ML-r2SCAN+rVV10 gives the (10-1) surface of Cs2Li2P2Se6 (P21/c) a VBM depth below vacuum of 4.6 eV.
ML-r2SCAN meta-GGA predicts that NbCoAl5 (P4/mmm) has a predicted VBM–CBM gap of 0.0 eV.
ML-r2SCAN meta-GGA predicts that SrY2Cu3P3N3O10 (P-1) has a K0 of 108 GPa.
ML-r2SCAN meta-GGA gives the a-SiO2/a-HfO2 interface with Mo–Rb oxide interlayer (cation ratio 75:25) (remark: a learned potential made the glass; this method failed a lab check; the HfO2 is largely crystalline) a ΔVT of -0.93 V.
ML-r2SCAN meta-GGA predicts that BaRaMn2H18 (P4322) has a predicted VBM–CBM gap of 3.5 eV.
ML-HSE06 + SOC gives Zn0.375Cd0.625Se/In0.125Al0.875As on In0.6875Ga0.3125As(001) (remark: this method failed a lab check) a band offset VBM(Zn0.375Cd0.625Se) − VBM(In0.125Al0.875As) of -0.6 eV.
ML-HSE06 hybrid DFT predicts that amorphous As22Sb14Te34Se30 (at.%) (remark: a learned potential made the glass) has a predicted band gap excluding tail states of 1.5 eV.
ML-r2SCAN+D3 gives amorphous Ga37Ge10As53 (at.%) (remark: a learned potential made the glass) a predicted band gap excluding tail states of 1.6 eV.
ML-r2SCAN, quasi-harmonic to first order gives FeCo3 (Pm-3m) an average linear CTE at 300 K (r2SCAN) of 11 ppm/K.
an ML model of a learned potential predicts that amorphous As19Se57S24 (at.%) has a density of 3.7 g/cm³.
ML-r2SCAN with HSE06's shift gives amorphous Si0.7Al0.3O0.366N0.989 (remark: a learned potential made the glass; this method failed a lab check) a predicted Tauc optical gap of 4.8 eV.
ML-r2SCAN meta-GGA gives Fr4BaAm2Ti2O11 (Cmc21) (remark: without LO-TO splitting) a top zone-centre optical mode of 766 cm-1.